Estimates from a network trained on simulations (not calculations).

According to ML-r²SCAN, a-Fe₇₇Al₁₃Zr₁₀ (remark: a learned potential made the glass) has a mass density of 6.94 g/cm^3. According to ML-r²SCAN, MgMn₂Al₅ [I4/mmm] has a shear modulus μ of 71 GPa. According to ML-r²SCAN, a neutral nitrogen vacancy defect in Mg₃Zn₃P₂N₂ [P1̄] (N-rich) has a formation energy E_f of 2.85 eV. According to ML-r²SCAN+rVV10, 1L MoSe₂ in contact with ZrSiS has a rigid work of separation of 0.30 J/m2. According to ML-HSE06, potassium pentafluorotellurate [Pbcm] has a high-frequency dielectric constant of 2.11. According to ML-r²SCAN, a dilute Ti impurity in zirconium [Im3̄m] has an enthalpy of solution from the pure element of 0.34 eV. At the ML-HSE06 level, Ba₂ZnO₂Cl [P2/c] shows a static εr of 13.0. At the ML-r²SCAN level, the NbV₃O(100) surface [P4/mmm] shows a specific surface energy of 2.36 J/m2. According to an ML model of the study of adsorption in HSE06 (starting from r²SCAN's structures), the ZrTi₂O₆(001) surface [Cm] has an E_ads(H) from HSE06 of 0.34 eV. At the ML-r²SCAN level, the Ga₄GeTe₃(111) surface [Pm3̄m] shows an electron work function of 4.59 eV. According to ML-r²SCAN, VIr3 on c-BN(110) has an interfacial energy per unit area (γ_int) of 4.14 J/m2. At the ML-r²SCAN level, a dilute Te impurity in A15 tungsten shows an enthalpy of solution from the pure element of 3.04 eV. At the ML-r²SCAN+rVV10 level, glassy 37.6Sc₂O₃–22.4Al₂O₃–40SiO₂ (mol%) (remark: a learned potential made the glass) shows a mass density of 3.23 g/cm^3. According to an ML model of a dielectric-dependent hybrid + SOC, the β-Al₀.₂₅In₀.₅Ga₁.₂₅O₃/β-(InₓGa₁₋ₓ)₂O₃ (x = 0.125) heterojunction, strained to β-AlIn₀.₅Ga₀.₅O₃ (001) (remark: this method failed a lab check) has a CBO (β-In₀.₂₅Ga₁.₇₅O₃ relative to β-Al₀.₂₅In₀.₅Ga₁.₂₅O₃) of 0.00 eV. According to ML-r²SCAN, the Ba₉As₂Se₆(130) surface [Cmcm] has an E_vac − E_VBM of 3.10 eV. According to ML-r²SCAN, the Sr₂KTh₂C₂(111̄) surface [P2₁/m] has a specific surface energy of 0.39 J/m2.